Estimates for ideal, clean interfaces

[ML-predicted r2SCAN+rVV10] Im-3m Na(110) on I4/mcm Zr2Ni(101): ideal work of separation = 1.08 J/m²
[ML-predicted r2SCAN+rVV10] Cu₃Al(100) (Pmmn)/Ba₅Ta₄O₁₅(0001) (P3̄m1) stack (remark: this method failed a lab check: work of separation): ideal work of separation = 0.46 J/m²
[ML-predicted r2SCAN+rVV10] TiH₂(112) (I4/mmm)/Ti(0001) (P6₃/mmc) stack: ideal work of separation = 3.34 J/m²
[ML-predicted r2SCAN+rVV10] Be(0001) on TiB(101) (FeB structure) (remark: this method has passed no lab check, and failed one on pairs that react): ideal work of separation = 3.23 J/m²
[ML-predicted r2SCAN+rVV10] TiTe₂(0001) (P3̄m1)/Co₂AlSi₂(011̄1) (P3̄m1) stack: ideal work of separation = 0.68 J/m²
[ML-predicted r2SCAN+rVV10] Pnma NdRhO3(001) on Fd-3m Si(100): ideal work of separation = 2.82 J/m²
[ML-predicted r2SCAN+rVV10] Pnma LaScO3(001) on R3m BaTiO3(11-20): ideal work of separation = 2.79 J/m²
[ML-predicted r2SCAN+rVV10] NaErS₂(0001) (R3̄m)/MgF₂(110) (P4₂/mnm) stack: ideal work of separation = 0.4 J/m²